| formula | symmetry | case | theory | surface energy [J/m2] |
|---|---|---|---|---|
| C<sub>7</sub>Cr<sub>9</sub>N<sub>2</sub> | P-6m2, #187 | (10-11) slab | ML-r2SCAN | 3.44 |
| AuMoTa<sub>2</sub> | P4<sub>2</sub>/mmc, #131 | (101) slab | ML-r2SCAN | 2.51 |
| GaInLi<sub>4</sub>O<sub>10</sub>Ta<sub>2</sub> | C2/c, #15 | (110) slab | ML-r2SCAN | 1.03 |
| Cu<sub>2</sub>GaLa | R-3m, #166 | (10-14) slab | ML-r²SCAN+rVV10 | 1.24 |
| O<sub>6</sub>Ti<sub>3</sub>Tl | Cm, #8 | (201) slab | ML-r2SCAN | 0.59 |
| Cu<sub>2</sub>P<sub>3</sub>Zr<sub>2</sub> | C2/m, #12 | (001) slab | ML-r2SCAN | 0.81 |
| N<sub>12</sub>Ti<sub>3</sub>W<sub>7</sub> | P-31m, #162 | (2-1-12) slab | ML-r2SCAN | 2.36 |
| NiPt<sub>3</sub> | P-6m2, #187 | (20-21) slab | ML-r2SCAN | 1.77 |